Machine-learning estimates, not calculations

Task: estimate the surrogate r2SCAN+rVV10 result for a Ru(0001)/LaPO4(001) (monazite type) stack (remark: this method failed a lab check: a work of adhesion's change between two substrates).
Answer: work of separation 1 J/m2

Task: estimate the surrogate r2SCAN+rVV10 result for a TiTc(100) [Pm-3m]/Co2MnSn(111) [Fm-3m] junction.
Answer: work of separation 5.3 J/m2

Task: estimate the surrogate r2SCAN+rVV10 result for Im-3m W(110) on Fm-3m ThN(100).
Answer: work of separation 2.7 J/m2

Q: What does surrogate r2SCAN+rVV10 give for Im-3m Nb(110) on Cmcm YGe3(001)?
A: The work of separation is 3 J/m2.

Task: estimate the surrogate r2SCAN+rVV10 result for P4/mmm TiAl(101) on R-3c AlF3(0001) (remark: this method failed a lab check: work of separation).
Answer: work of separation 1.3 J/m2

Task: estimate the surrogate r2SCAN+rVV10 result for a NdSb(100) [Fm-3m]/PbTe(110) [Fm-3m] junction (remark: this method failed a lab check: work of separation).
Answer: work of separation 0.6 J/m2

Q: What does surrogate r2SCAN+rVV10 give for a Pt(001)/Ta2C(0001) (anti-CdI2 type) stack (remark: this method has passed no lab check, and failed one on pairs that react)?
A: The work of separation is 6.9 J/m2.

Task: estimate the surrogate r2SCAN+rVV10 result for P63/mmc ScTe(10-10) on R-3m KTbS2(0001) (remark: this method failed a lab check: work of separation).
Answer: work of separation 0.3 J/m2

Q: What does surrogate r2SCAN+rVV10 give for a Ce(001)/Ti-terminated Ti2GaC(0001) (211 MAX type) stack (remark: this method has passed no lab check, and failed one on pairs that react)?
A: The work of separation is 3 J/m2.

Q: What does surrogate r2SCAN+rVV10 give for I4/mcm Nb5Ge3(110) on Pbcn V2C(110)?
A: The work of separation is 4.8 J/m2.

Q: What does surrogate r2SCAN+rVV10 give for an Ag(001)/Ga2O3(010) (β-gallia structure) stack (remark: this method failed a lab check: a work of adhesion's change between two substrates)?
A: The work of separation is 1.3 J/m2.

Q: What does surrogate r2SCAN+rVV10 give for a MgPd(111) [Pm-3m]/ZnS(110) [F-43m] junction (remark: this method failed a lab check: work of separation)?
A: The work of separation is 1.4 J/m2.

Task: estimate the surrogate r2SCAN+rVV10 result for a NaBr(100) [Fm-3m]/Cu2HgSiTe4(001) [I-42m] junction.
Answer: work of separation 0.3 J/m2

Task: estimate the surrogate r2SCAN+rVV10 result for a Zr(0001) [P63/mmc]/Cs(111) [Im-3m] junction.
Answer: work of separation 0.7 J/m2

Q: What does surrogate r2SCAN+rVV10 give for a ScPt3(100) [Pm-3m]/YCuS2(100) [Pnma] junction (remark: this method failed a lab check: work of separation)?
A: The work of separation is 1.7 J/m2.

Task: estimate the surrogate r2SCAN+rVV10 result for a RuAl2(001) [Fddd]/HfS2(0001) [P-3m1] junction.
Answer: work of separation 0.7 J/m2